AuRh8Pt7Zn8Al8 (#1)
functional: ML-r2SCAN meta-GGA
estimated electronic band gap: 0.0 eV

Ni2FeSr4C5 (#12)
functional: ML-r2SCAN+rVV10
estimated electronic band gap: 0.0 eV